Estimates from a network trained on simulations for possibly hypothetical materials (not first-principles results)

| formula | symmetry | case | method | remark | result |
|---|---|---|---|---|---|
| CoS bilayer | - | - | ML-r2SCAN+rVV10 | this method failed a lab check | work of adhesion 0.412 J m⁻² |
| ZrNiPdRh | Pmmm | - | ML-DFT-r2SCAN | - | shear modulus G 94 GPa |
| NiMo2P | I-42m, tetragonal | - | ML-DFT-HSE06 | - | estimated band gap 0.00 eV |
| ordered Zn0.25Cd0.5Hg0.25F2 | Cc, monoclinic | - | ML-r2SCAN+rVV10 | - | total (electronic + ionic) dielectric constant 10.0 |
| NbN | P4/mnc, tetragonal | (101) facet | ML-DFT-PBEsol | - | surface energy γ 2.03 J m⁻² |
| cubic antiperovskite K3OI(100)/cubic thorium mononitride (100) interface | - | - | ML-r2SCAN+rVV10 | this method failed a lab check | interfacial work of separation 1.53 J m⁻² |
| Au5Na3S4 | R-3m, rhombohedral | - | ML-DD-RSH-CAM with spin-orbit coupling | - | estimated band gap 3.08 eV |
| CeTh7Ge16Mo16C7N | Immm, orthorhombic | (100) facet | ML-r2SCAN+rVV10 | - | surface energy γ 2.06 J m⁻² |
| amorphous Al90Hf10 oxynitride with 50% N | - | - | ML-DFT-r2SCAN | a learned potential made the glass | total dielectric constant (electronic + ionic) 10.9 |
| Zr3P2Te2 | Cmmm, orthorhombic | (010) facet | ML-RPBE | - | DFT (RPBE) adsorption energy for N* 0.92 eV |
| BaZr0.75Ti0.25O3/KTa0.75Sb0.25O3 on CaZrO3(001) | - | - | an ML model of a dielectric-dependent hybrid + SOC | this method failed a lab check | VBM of the first layer relative to the second layer 0.13 eV |
| KMgF6 | R-3 | - | ML-DFT-HSE06 | - | optical permittivity ε_opt 2.25 |
| bismuth(01-12)/bismuth oxybromide monolayer junction | - | - | ML-r2SCAN+rVV10 | - | ideal work of separation (unrelaxed) 0.25 J m⁻² |
| P in the Cu matrix (T = 700 K) | - | - | ML-DFT-r2SCAN | - | ΔG_seg at grain boundaries -0.85 eV |
| Ni3MgSr4O8 | Pm, monoclinic | - | ML-r2SCAN+U | - | formation enthalpy -2.28 eV/atom |
| film of tetragonal lutetium orthovanadate (100) on cubic gallium phosphide (110) | - | - | ML-r2SCAN+rVV10 with HSE06 band edges | - | VBM of the film relative to the substrate -3.47 eV |
| germanium–Si0.625Ge0.3125Sn0.0625 heterointerface, coherently strained to (001)-oriented Si0.75Ge0.25 | - | - | ML-HSE06 + SOC | this method failed a lab check | VBM of the first layer relative to the second layer 0.51 eV |
| Cu3Au(111)/molybdenum diselenide monolayer junction | - | - | ML-r2SCAN+rVV10 | - | ideal work of separation (unrelaxed) 0.79 J m⁻² |
| fcc copper(110)/cubic boron arsenide (110) interface | - | - | ML-r2SCAN+rVV10 | this method failed a lab check | interfacial work of separation 2.08 J m⁻² |
| aluminum(001)–lithium niobate-type lithium niobate (11−20) interface | - | - | ML-r2SCAN+rVV10 | this method failed a lab check | interfacial work of separation 1.15 J m⁻² |
| crystalline Ta3HfC4 electrode on hafnium silicate | - | - | ML-DFT-r2SCAN | a learned potential made the glass | work of separation W_sep without relaxation 1.30 J m⁻² |
| ordered Na0.25Li0.75Hf2S4 | R3m, rhombohedral | - | ML-DFT-r2SCAN | - | estimated band gap 0.00 eV |
| amorphous Si62Ti32Sr6 oxide | - | - | ML-DFT-r2SCAN | a learned potential made the glass | energy of formation per atom -2.99 eV/atom |
| Ra8Zr3Sb4O24 | I4/mmm | at 300 K | ML-DFT-r2SCAN | - | κL (isotopically pure) 4.2 W m-1 K-1 |
| CaAlAsO | P63mc | - | ML-DFT-r2SCAN | - | total (electronic + ionic) dielectric constant 11.5 |
| Be3Ir electrode on zirconia | - | - | ML-DFT-r2SCAN | a learned potential made the glass | work of separation W_sep without relaxation 3.72 J m⁻² |
| Cs5SiBiAs2 | Pnma, orthorhombic | - | ML-DFT-r2SCAN | - | formation enthalpy -0.57 eV/atom |
| largely disordered Rh3Al on amorphous Al2O3 | - | - | ML-DFT-r2SCAN | a learned potential made the glass | work of separation W_sep without relaxation 1.89 J m⁻² |
| V3ZrY2 | Cmmm, orthorhombic | (010) facet | ML-DFT-r2SCAN | - | DFT-r2SCAN adsorption energy of atomic chlorine -3.15 eV |
| C14H8N4S2 | P21/c, monoclinic | - | ML-r2SCAN+rVV10 | - | estimated band gap 2.34 eV |
| ordered AgGa0.5Al0.5O2 | Pbcn, orthorhombic | calculated at 300 K | ML-DFT-r2SCAN | - | κL (isotopically pure) 16.7 W m-1 K-1 |
| CsTe2S4 | P1 | - | ML-DFT-r2SCAN | - | estimated band gap 1.36 eV |